Surrogate-model predictions

When P63/mmc Ti2GaN(0001) on P63/mmc Zr2InN(0001) is calculated with estimated r2SCAN+rVV10, the work of separation is 4.24 J/m². We ran estimated r2SCAN+rVV10 on RuSi(110) [P2_13] on top of RbLaSe2(10-14) [R-3m] and found that its work of separation is 0.88 J/m². We ran estimated r2SCAN+rVV10 on NbN(10-11) [P-6m2] on top of RbDyO2(10-11) [R-3m] (remark: this method failed a lab check: work of separation) and found that its work of separation is 1.54 J/m². We ran estimated r2SCAN+rVV10 on P-3m1 SrMg2Sb2(0001) on I4/mmm Sr4P2O(101) and found that its work of separation is 1.07 J/m². We ran estimated r2SCAN+rVV10 on TaN(100) [Fm-3m] on top of TiIr3(110) [Pm-3m] and found that its work of separation is 4.2 J/m². We ran estimated r2SCAN+rVV10 on the Ir(111)–B-terminated aluminium diboride-structured MgB2(0001) interface (remark: this method has passed no lab check, and failed one on pairs that react) and found that its work of separation is 4.92 J/m². When Fm-3m YSb(100) on P4/nmm InBi(001) is calculated with estimated r2SCAN+rVV10, the work of separation is 0.47 J/m². When FeSe2(001) [Pnnm] on top of Ba3P2O8(0001) [R-3m] is calculated with estimated r2SCAN+rVV10, the work of separation is 0.42 J/m². We ran estimated r2SCAN+rVV10 on YbPd(111) [Pm-3m] on top of SrF2(111) [Fm-3m] (remark: this method failed a lab check: work of separation) and found that its work of separation is 0.83 J/m². When P-6m2 MoC(11-20) on Pbcn Rh2O3(100) is calculated with estimated r2SCAN+rVV10 (remark: this method failed a lab check: work of separation), the work of separation is 3.83 J/m². When RbO(011) [Immm] on top of AlPO4(10-10) [P3_121] is calculated with estimated r2SCAN+rVV10, the work of separation is 0.63 J/m². When BaZrN2(001) [P4/nmm] on top of KSnAs(10-10) [P6_3mc] is calculated with estimated r2SCAN+rVV10, the work of separation is 0.95 J/m².